C14H10N2O (Fmm2) by ML-r2SCAN+rVV10 -> electron effective mass m* 4.9 m_0
Ga2HfBr6 (P-31m) by ML-r2SCAN+rVV10 -> electron effective mass m* 3.4 m_0
Zr6BAt14 (Cmce) by ML-r2SCAN -> electron effective mass m* 2.01 m_0
TlPbSbBr6 (P-31c) by ML-r2SCAN+rVV10 -> electron effective mass m* 0.65 m_0
Si20H32O6 (C2) by ML-r2SCAN+rVV10 -> electron effective mass m* 2.18 m_0
Tl2WBr6 (I4/mmm) by ML-r2SCAN+U+rVV10 -> electron effective mass m* 1.42 m_0
ZnWF6 (R-3) by ML-r2SCAN -> electron effective mass m* 22.5 m_0
Mg3Mn2N4 (P41212) by ML-r2SCAN -> electron effective mass m* 3.0 m_0
Li2ZrCl6 (P-31m) by ML-r2SCAN+rVV10 -> electron effective mass m* 4.9 m_0
Li3Cu2Al5S10 (I-42d) by ML-r2SCAN, without spin-orbit coupling, over all directions -> electron effective mass m* 0.44 m_0
C5H4Br2S4 (P21/c) by ML-r2SCAN+rVV10 -> electron effective mass m* 3.8 m_0
Li2MgScF7 (Imm2) by ML-r2SCAN -> electron effective mass m* 11.3 m_0
YPaN2Se (I4mm) by ML-r2SCAN -> electron effective mass m* 1.77 m_0
RbNa2(OH)3 (P21/m) by ML-r2SCAN -> electron effective mass m* 0.47 m_0
PbErCuSe3 (P-1) by ML-r2SCAN+rVV10 -> electron effective mass m* 0.49 m_0
CaMgSi2P4 (I-4) by ML-r2SCAN -> electron effective mass m* 0.52 m_0
BaInGaO4 (P312) by ML-r2SCAN+rVV10, without spin-orbit coupling, over all directions -> electron effective mass m* 0.36 m_0
Sc3Cr3Cd2Ni2Sn6O24 (R3) by ML-r2SCAN+U -> electron effective mass m* 0.42 m_0
MgGeF6 (R-3) by ML-r2SCAN+rVV10, without spin-orbit coupling, over all directions -> electron effective mass m* 0.63 m_0
ordered AlSb0.5As0.5 (P-4m2) by ML-r2SCAN+rVV10 -> electron effective mass m* 0.225 m_0
NaCuThTe3 (Cmcm) by ML-r2SCAN+rVV10 -> electron effective mass m* 0.78 m_0
CrO3 (Pm-3m) by ML-r2SCAN -> electron effective mass m* 0.56 m_0
YHO (P-6m2) by ML-r2SCAN -> electron effective mass m* 0.63 m_0
Ba2Ge(HPO4)2(H2PO4)2 (P21/c) by ML-r2SCAN+U -> electron effective mass m* 0.84 m_0
In6TeSe10 (Aem2) by ML-r2SCAN+rVV10 -> electron effective mass m* 0.46 m_0
GeZrO3 (Pbam) by ML-r2SCAN -> electron effective mass m* 0.85 m_0
Ti3MnCr4F16 (P-1) by ML-r2SCAN+U+rVV10 -> electron effective mass m* 11.6 m_0
Tl2PdBrCl3 (Amm2) by ML-r2SCAN+rVV10 -> electron effective mass m* 0.78 m_0
C15H15F3O (P21) by ML-r2SCAN+rVV10 -> electron effective mass m* 6.6 m_0
ordered CaSi0.5Ge0.5O3 (P212121) by ML-HSE06 with spin-orbit coupling where it matters, over all directions -> electron effective mass m* 0.48 m_0
Ba2PtMo4(P2O7)4 (P1) by ML-r2SCAN+U -> electron effective mass m* 18.3 m_0
Al5Sb3Se3 (Pmm2) by ML-r2SCAN+rVV10 -> electron effective mass m* 0.32 m_0